formula  space group  system  functional  remark  result
amorphous Cu22Te10Se68 (at.%)  -  -  ML-r²SCAN+rVV10  a learned potential made the glass  formation energy per atom 0.0 eV/atom
VSO4F3  Pbcn, orthorhombic  -  ML-r²SCAN+rVV10  -  shear modulus of elasticity 15 GPa
Rb2SbBr6  Fm-3m, cubic  -  ML-r²SCAN+D4  -  shear modulus of elasticity 7 GPa
amorphous Ti0.51Si0.29Al0.15Sc0.05O0.95N0.633  -  -  ML-HSE06  a learned potential made the glass  predicted band gap (tail states included) 3.0 eV
amorphous SiO2/HfO2 with an oxide layer of 75% Sc and 25% Ba  -  -  ML-r2SCAN  a learned potential made the glass; this method failed a lab check; the HfO2 is largely crystalline  Vth shift -0.56 V
NbNd2RbO6  C2/m, monoclinic  -  ML-HSE06  -  high-frequency relative permittivity 3.6
NiSr4  Cmcm, orthorhombic  -  ML-r2SCAN  -  predicted bandgap 0.0 eV
Pnma LaCrO3(100) on I4/mmm K2HgO2(001), fit 2  -  -  ML-r²SCAN+rVV10 with HSE06 band edges  -  VBO (LaCrO3 − K2HgO2) 0.0 eV
AlTiPt2  Pmmn, orthorhombic  -  ML-r2SCAN  -  compression modulus 206 GPa
GaMn3Ti2(10-12)  P63/mmc, hexagonal  -  ML-r2SCAN  -  E_surf 2.0 J/m²
monolayer MoSSe (S side down) on Ru(0001)  -  -  ML-r²SCAN+rVV10  -  unrelaxed W_sep 1.7 J/m²
Fe2Se3O12(10-1)  P21/c, monoclinic  from the bulk band edges  ML-HSE06  -  VBM depth below vacuum 10.3 eV